Learned estimates of DFT results for possibly hypothetical materials:

When a Cr<sub>3</sub>B<sub>4</sub>/β-Ga<sub>2</sub>O<sub>3</sub> (010) stack is calculated with ML-r²SCAN with HSE06 band edges (remark: this method failed a lab check), the n-type SBH is 0.6 eV.

We ran ML-r²SCAN with HSE06 band edges on a Ni<sub>3</sub>Sn<sub>4</sub>/AlGaN<sub>2</sub> (0001) stack (remark: this method failed a lab check) and found that its n-type SBH is 1.7 eV.